Estimated by a model fitted to DFT

Formula, Symmetry, Case, Method, Result
ZrSiO4, I41/amd, Hf_Si-V_O complex, ML-estimated HSE06, reaction energy gain for Hf_Si(0) + v_O(0) → Hf_Si–v_O(0) 0.24 eV
rutile GeO2, -, K_Ge substitution paired with silicon replacing a germanium atom, estimated HSE06, binding energy of the neutral pair 0.69 eV